# A fitted model's guesses for known or invented materials

Calculations on amorphous germanium-arsenic-antimony-selenium (15 at.% Ge, 28 at.% As, 24 at.% Sb and 33 at.% Se) with ML-r2SCAN with HSE06's shift (remark: a learned potential made the glass; this method failed a lab check) yield a predicted E_Tauc of 0.8 eV.
With ML-r2SCAN with HSE06's shift, we obtain for amorphous Al81W19 oxide (remark: a learned potential made the glass; this method failed a lab check) a predicted E_Tauc of 4.3 eV.
Calculations on amorphous Si20Ti7.6La6.9O65.5 with ML-r2SCAN with HSE06's shift (remark: a learned potential made the glass; this method failed a lab check) yield a predicted E_Tauc of 4.6 eV.
Calculations on amorphous In37Si26S22Ge15 oxide with ML-r2SCAN with HSE06's shift (remark: a learned potential made the glass; this method failed a lab check) yield a predicted E_Tauc of 4.1 eV.
With ML-r2SCAN with HSE06's shift, we obtain for amorphous Hf49Nb34Si17 oxide (remark: a learned potential made the glass; this method failed a lab check) a predicted E_Tauc of 4.4 eV.
With ML-r2SCAN with HSE06's shift, we obtain for amorphous bismuth-tin-sulfur (29 at.% Bi, 26 at.% Sn and 45 at.% S) (remark: a learned potential made the glass; this method failed a lab check) a predicted E_Tauc of 0.8 eV.
Calculations on amorphous Si15.4Ca12.6Al11.4O60.6 with ML-r2SCAN with HSE06's shift (remark: a learned potential made the glass; this method failed a lab check) yield a predicted E_Tauc of 6.3 eV.
Calculations on amorphous Sc86Nb14 oxynitride with 66% N with ML-r2SCAN with HSE06's shift (remark: a learned potential made the glass; this method failed a lab check) yield a predicted E_Tauc of 3.0 eV.
Calculations on amorphous Zn23.6Ta15.1O61.3 with ML-r2SCAN with HSE06's shift (remark: a learned potential made the glass; this method failed a lab check) yield a predicted E_Tauc of 4.4 eV.
With ML-r2SCAN with HSE06's shift, we obtain for amorphous Zr22.4Ba20.7O39.9N17.1 (remark: a learned potential made the glass; this method failed a lab check) a predicted E_Tauc of 3.3 eV.
With ML-r2SCAN with HSE06's shift, we obtain for amorphous Ta59Ba41 oxide (remark: a learned potential made the glass; this method failed a lab check) a predicted E_Tauc of 5.2 eV.
Calculations on amorphous Sc65Ba20Pb15 oxide with ML-r2SCAN with HSE06's shift (remark: a learned potential made the glass; this method failed a lab check) yield a predicted E_Tauc of 3.7 eV.
With ML-r2SCAN with HSE06's shift, we obtain for amorphous Hf20Al11.2Si8.8O31.9N28.2 (remark: a learned potential made the glass; this method failed a lab check) a predicted E_Tauc of 3.8 eV.
With ML-r2SCAN with HSE06's shift, we obtain for amorphous Ti32.9Mg3.7O51.4N12.1 (remark: a learned potential made the glass; this method failed a lab check) a predicted E_Tauc of 3.4 eV.
Calculations on amorphous Si84B16 oxynitride with 53% N with ML-r2SCAN with HSE06's shift (remark: a learned potential made the glass; this method failed a lab check) yield a predicted E_Tauc of 5.0 eV.
Calculations on amorphous In53Ba31Ni16 oxynitride with 36% N with ML-r2SCAN with HSE06's shift (remark: a learned potential made the glass; this method failed a lab check) yield a predicted E_Tauc of 2.2 eV.